Calculated results with some random noise added

Crystal  Case  Method  Remark  Ε(+1/-1) above the valence band maximum [eV]
monoclinic HfO2  lithium atom at an interstitial site beside a Ca_Hf substitution  approximate HSE06  the host may rearrange around Ca_Hf–Li_i(+1)  0.53